Machine-learning estimates, not calculations

Im-3m Fe(110) on Fd-3m ZrMo2(100) | surrogate r2SCAN+rVV10 | interfacial work of separation: 4.16 J/m^2
scheelite calcium tungstate (101)/trigonal selenium(10-10) | surrogate r2SCAN+rVV10 | interfacial work of separation: 0.36 J/m^2